According to ML-r2SCAN with HSE06 band edges, a fluorine vacancy in hexagonal yttrium(III) fluoride (space group P63/m) (remark: further charges may be stable) has an E(0/+) - E_VBM of 7.53 eV.

According to ML-r2SCAN+rVV10, a film of Nb (110) on lithiophosphate-structured Li3PO4 (110) (remark: this method failed a lab check) has a work of separation (WoS) of 0.67 J/m^2.

At the ML-r2SCAN+rVV10 level, triclinic C8H12F6N4O6S2Zn (space group P-1) shows a hole effective mass of 14.5 mₑ.

At the ML-DFT (r2SCAN) level, the tetragonal Lu4ZrN5(121) surface (space group I4/m) shows a γ_surf of 1.42 J/m^2.